Approximate values: calculated results with some random noise added.

With the approximate r2SCAN+rVV10 functional, the work of separation W<sub>sep</sub> for a film of trigonal Si<sub>3</sub>N<sub>4</sub> (10-10) on cubic ZnS (110) works out to 1.66 J m⁻².
Question: For migration of the Ta interstitial in Ga<sub>2</sub>O<sub>3</sub> (C2/m, monoclinic, β-phase, 5+ charge state) (remark: In r2SCAN a form with the displaced host atom further from the guest, or the host further rearranged, lies up to 0.3 eV below the lowest compact form; The r2SCAN search in 240 sites also met a path whose top is at only about 1.6 eV), what is the migration energy barrier along the [0 1 0] direction in approximate HSE06 hybrid DFT? Answer: 1.90 eV.
[approximate HSE06 hybrid DFT] The pair binding energy for neutral pair from neutral constituents (isolated defects minus complex) for the Cl–Ta complex (Cl<sub>Se</sub>–Ta<sub>W</sub>) in 2H-WSe<sub>2</sub> is about 1.5 eV.
For the barrier height for electrons going from BeS to BiScO<sub>3</sub> of monoclinic BiScO<sub>3</sub> (010) grown on cubic BeS (110), approximate r2SCAN+rVV10 with HSE06 band edges yields about -1.0 eV.
The shift in band alignment of In<sub>0.5</sub>Ga<sub>0.5</sub>As with respect to InP obtained with approximate r2SCAN meta-GGA for B in place of Ga or In at the interface of In0.5Ga0.5As on InP(001) (0.72×10¹⁴ per cm²) is 0.00 eV.
[approximate HSE06 hybrid DFT] The trap depth E<sub>c</sub> − E<sub>t</sub> (0/-1) for the Ca–vacancy complex (Ca<sub>Hf</sub>–V<sub>O</sub>) in m-HfO<sub>2</sub> is about 2.02 eV.
Within approximate r2SCAN with HSE06 band edges, the barrier height Φ<sub>Bn</sub> for InGaAs<sub>2</sub> (110) covered by CuAl (remark: this method failed its lab check) comes to -0.1 eV.
The approximate r2SCAN meta-GGA result for the metastable trap level E<sub>t</sub> − E<sub>v</sub> (0/-1) of a Cu interstitial in monoclinic HfO<sub>2</sub> (P2<sub>1</sub>/c, monoclinic) is 3.5 eV.
